Learned estimates of DFT results for real and hypothetical materials (not first-principles results):

When tetragonal VTl2Br5Cl in I4mm, No. 107 (at 300 K) is calculated with ML-r2SCAN+U+rVV10, the κ_lat without phonon-isotope scattering is 0.41 W m⁻¹ K⁻¹. When tetragonal GaInCu2Se4 in I-4, No. 82 is calculated with ML-r2SCAN meta-GGA, the average lattice thermal conductivity κL at 300 K without isotope scattering (Boltzmann transport equation, r2SCAN) is 6.4 W m⁻¹ K⁻¹. When trigonal SiMn2O6 in P-31m, No. 162 (at 300 K) is calculated with ML-r2SCAN meta-GGA, the κ_lat without phonon-isotope scattering is 37 W m⁻¹ K⁻¹. We ran ML-r2SCAN meta-GGA on cubic Sn3Al3Li4O12Br in P-43n, No. 218 (at 300 K) and found that its κ_lat without phonon-isotope scattering is 6.1 W m⁻¹ K⁻¹. When orthorhombic TlPbTa3O10SeF2 in P212121, No. 19 (temperature: 300) is calculated with ML-r2SCAN meta-GGA, the average lattice thermal conductivity κL at 300 K without isotope scattering (Boltzmann transport equation, r2SCAN) is 0.68 W m⁻¹ K⁻¹. We ran ML-r2SCAN+rVV10 on orthorhombic NbPOCl8 in Pnma, No. 62 and found that its average lattice thermal conductivity κL at 300 K without isotope scattering (Boltzmann transport equation, r2SCAN) is 0.53 W m⁻¹ K⁻¹. We ran ML-r2SCAN+rVV10 on orthorhombic Ba3GeO in Cccm, No. 66 and found that its average lattice thermal conductivity κL at 300 K without isotope scattering (Boltzmann transport equation, r2SCAN) is 1.01 W m⁻¹ K⁻¹. We ran ML-r2SCAN+rVV10 on tetragonal GaV2CuSe4 in I-42m, No. 121 (at 300 K) and found that its κ_lat without phonon-isotope scattering is 7.3 W m⁻¹ K⁻¹. When triclinic Mo4Re4Br3ClO12 in P-1, No. 2 (temperature: 300) is calculated with ML-r2SCAN+rVV10, the average lattice thermal conductivity κL at 300 K without isotope scattering (Boltzmann transport equation, r2SCAN) is 6.7 W m⁻¹ K⁻¹. We ran ML-r2SCAN meta-GGA on orthorhombic AlBe2AsS2 in Cmc21, No. 36 (temperature: 300) and found that its average lattice thermal conductivity κL at 300 K without isotope scattering (Boltzmann transport equation, r2SCAN) is 47 W m⁻¹ K⁻¹. We ran ML-r2SCAN meta-GGA on tetragonal BaGe2N2 in P42mc, No. 105 (temperature: 300) and found that its average lattice thermal conductivity κL at 300 K without isotope scattering (Boltzmann transport equation, r2SCAN) is 3.5 W m⁻¹ K⁻¹. We ran ML-r2SCAN+rVV10 on monoclinic AlFrSe2 in C2/c, No. 15 (at 300 K) and found that its κ_lat without phonon-isotope scattering is 0.99 W m⁻¹ K⁻¹. When tetragonal InAgSiSe4 in I-4, No. 82 is calculated with ML-r2SCAN+rVV10, the average lattice thermal conductivity κL at 300 K without isotope scattering (Boltzmann transport equation, r2SCAN) is 1.85 W m⁻¹ K⁻¹. When hexagonal SrSc9ZrO18Ga in P63/m, No. 176 is calculated with ML-r2SCAN meta-GGA, the average lattice thermal conductivity κL at 300 K without isotope scattering (Boltzmann transport equation, r2SCAN) is 3.10 W m⁻¹ K⁻¹. We ran ML-r2SCAN+rVV10 on orthorhombic CoBa2TeSe2 in Pnma, No. 62 (at 300 K) and found that its κ_lat without phonon-isotope scattering is 1.73 W m⁻¹ K⁻¹. We ran ML-r2SCAN+rVV10 on monoclinic InAgSrSe3 in P21/m, No. 11 (at 300 K) and found that its κ_lat without phonon-isotope scattering is 0.92 W m⁻¹ K⁻¹.